Machine-learning estimates, not calculations

Calculations on one Mg atom in place of a host Ti atom directly beside the Ga-on-Ti substitution in tetragonal SrTiO3 [I4/mcm] with ML-HSE06 yield a pair binding energy at total charge +1 of 0.58 eV. With ML-estimated HSE06, we obtain for Cl occupying one O site directly beside O occupying one Ti site in rutile TiO2 [P42/mnm] an equilibrium binding energy at the host's own trapped hole's level of 1.04 eV. Calculations on Ca replacing an In atom paired with a V_In vacancy in In0.5Ga0.5As, with In and Ga in alternate (001) planes (the real alloy is mostly random) with ML-estimated HSE06 yield a stabilization energy of the pair in Ca_In(-1) + v_In(0) + h⁺ → Ca_In–v_In(0) of 0.77 eV. With ML-predicted HSE06, we obtain for magnesium at a molybdenum site paired with oxygen substituting for sulfur in bulk 2H-MoS2 a binding energy (positive if they attract) (Mg_Mo(-3) + O_S(0) → Mg_Mo–O_S(-3)) of 0.49 eV. With ML-predicted HSE06, we obtain for the 1NN complex of the Be interstitial with one Se atom in place of a host O atom in β-Ga2O3 a binding energy (positive if they attract) (Se_O(0) + Be_i(+2) → Se_O–Be_i(+2)) of 0.01 eV. With ML-estimated hybrid DFT (HSE06), we obtain for iron at an interstitial site neighboring vanadium at an interstitial site in 4H-SiC [P63mc] an association energy (> 0 is attractive) for Fe_i (q = 0) + vanadium_i (q = -1) ⇌ (Fe_i-vanadium_i) (q = -1) of 1.1 eV. Calculations on C on O's site next to S on O's site in bixbyite In2O3 with surrogate HSE06 yield an association energy for C_O(+4) + S_O(+2) → C_O–S_O(+6) of -0.34 eV. Calculations on an iron atom occupying a silicon site next to a Zr_Si substitution in α-quartz SiO2 with ML-HSE06 yield a charge-neutral pair binding energy of 0.3 eV. With surrogate HSE06, we obtain for Y at a site normally held by Ga adjacent to Li on the Ga sublattice in wurtzite GaN a fixed-charge binding energy (q = -2) of 0.16 eV. With ML-estimated HSE06, we obtain for a Se atom occupying a P site beside Fe replacing an In atom in zinc-blende InP a binding energy, neutral complex from neutral partners of 1.22 eV. With surrogate HSE06, we obtain for a complex of the Sc-on-Be substitution and a single Ti atom replacing Be at nearest-neighbour separation in wurtzite BeO [P63mc] a charge-neutral pair binding energy of 1.37 eV. With ML-estimated HSE06, we obtain for N at a site normally held by O and Zn at a site normally held by La side by side in hexagonal La2O3 a stabilization energy of the pair in N_O(+5) + Zn_La(-1) → N_O–Zn_La(+4) of 2.54 eV. With ML-HSE06, we obtain for the nearest-neighbour configuration of substitutional Se on the N site and Ge at a site normally held by Si in β-Si3N4 [P63/m] a reaction energy gain for Ge_Si(0) + Se_N(-1) → Ge_Si–Se_N(-1) of 1.9 eV. Calculations on the nearest-neighbour pair of a single Be atom replacing Ga and Fe substituting for Zn in crystalline InGaZnO4, with Ga and Zn ordered in rows with estimated HSE06 yield a E_B (neutral) of 1.88 eV. With ML-estimated HSE06, we obtain for a nearest-neighbor pair of a H interstitial and Sc on the B site in BN [F-43m] a binding energy (positive if they attract) (between neutral defects) of 0.57 eV. With ML-predicted HSE06, we obtain for Ta on the Al sublattice adjacent to Zr occupying one Al site in corundum (Al2O3) a binding energy (positive if they attract) (Ta_Al(-2) + Zr_Al(-1) → Ta_Al–Zr_Al(-3)) of 1.76 eV. With ML-estimated HSE06, we obtain for P in place of one O atom next to a vacancy on the Hf site in monoclinic HfO2 [P21/c] a binding energy (positive if they attract) (P_O(+3) + v_Hf(-4) → P_O–v_Hf(-1)) of 5.5 eV. With ML-estimated HSE06, we obtain for Na at a site normally held by Al paired with Mn occupying one Al site at nearest-neighbour distance in wurtzite AlN an energy released by the reaction Mn_Al(0) + Na_Al(-1) → Mn_Al–Na_Al(-1) of 1.12 eV. With ML-estimated HSE06, we obtain for Cl on the O sublattice directly beside the C_i defect in wurtzite ZnO a fixed-charge binding energy for Cl_O(+1) + C_i(+1) → Cl_O–C_i(+2) of -0.91 eV. With ML-HSE06, we obtain for an extra H atom between lattice sites with the In_Ca substitutional defect as its nearest neighbour in CaF2 [Fm-3m] a fixed-charge binding energy for In_Ca(-1) + H_i(-1) → In_Ca–H_i(-2) of -0.18 eV. Calculations on the Lu_C-Li_i pair in C [Fd-3m] with surrogate HSE06 yield a binding energy associated with Lu_C(+1) + Li_i(+1) → Lu_C–Li_i(+2) of 1.36 eV. Calculations on Se occupying one Ge site immediately neighbouring a single Ge interstitial in SiGe, ordered as zinc blende (the real alloy is random) with surrogate HSE06 yield a defect-pair binding energy for Se_Ge(+2) + Ge_i(0) → Se_Ge–Ge_i(+2) of 0.44 eV. With surrogate HSE06, we obtain for a sodium atom occupying a zirconium site next to a potassium atom at an interstitial site in monoclinic ZrO2 a stabilization energy of the pair in Na_Zr(-3) + K_i(+1) → Na_Zr–K_i(-2) of 1.29 eV. Calculations on Ga on Hf's site next to Na on Zr's site in HfZrO4 [Pc] (an ordered alloy) with ML-estimated HSE06 yield an energy lowering upon pairing, Ga_Hf(-1) + Na_Zr(-3) → Ga_Hf–Na_Zr(-4) of -0.19 eV. Calculations on Hf at a site normally held by Al with Nb occupying one Al site as its nearest neighbour in rhombohedral LaAlO3 with surrogate HSE06 yield a binding energy (attraction positive) for Hf_Al(+1) + Nb_Al(0) + e⁻ → Hf_Al–Nb_Al(0) of 0.32 eV. Calculations on the Li_Y-V_O pair in bixbyite Y2O3 with ML-HSE06 yield a defect-pair binding energy for Li_Y(-2) + v_O(+2) → Li_Y–v_O(0) of 2.14 eV. Calculations on a complex of C at a site normally held by Zn and F occupying one S site at nearest-neighbour separation in zinc-blende ZnS [F-43m] with ML-predicted HSE06 yield a binding energy (positive if they attract) (C_Zn(-1) + F_S(-1) → C_Zn–F_S(-2)) of 2.21 eV. Calculations on interstitial Na next to interstitial O in c-Si with surrogate HSE06 yield a complex binding energy with E_F at the conduction band's bottom of 0.35 eV. With ML-estimated HSE06, we obtain for a complex of N replacing an As atom and a Ta atom occupying a B site in c-BAs a binding energy (positive if they attract) (Fermi level at the conduction band's bottom) of 1.71 eV. Calculations on the nearest-neighbour pair of Mg at a site normally held by Hf and substitutional P on the Si site in hafnon, HfSiO4 with estimated HSE06 yield a binding energy for Mg_Hf(-2) + P_Si(-3) → Mg_Hf–P_Si(-5) of -1.4 eV. Calculations on Ag on Ga's site next to Ba on Ga's site in cubic GaP with ML-predicted HSE06 yield a reaction energy gain for Ag_Ga(-1) + Ba_Ga(-1) → Ag_Ga–Ba_Ga(-2) of 0.09 eV.